Surrogate-model predictions

## GeO2, -2 state of the Mo_Ge–V_Ge complex, rutile
ML-estimated r2SCAN results
hopping barrier for long-range diffusion: 3.26 eV

## SiC (F-43m), Cu_Si–V_Si pair with charge +1, 3C
ML-predicted r2SCAN results
rate-limiting migration barrier: 4.52 eV

## cuprite Cu2O, interstitial Fe carrying total charge +3
ML-predicted r2SCAN results
kinetic barrier to long-range diffusion: 0.63 eV

## fluorite CaF2, diffusing N interstitials in charge state +3
ML-predicted HSE06 results
migration enthalpy: 0.97 eV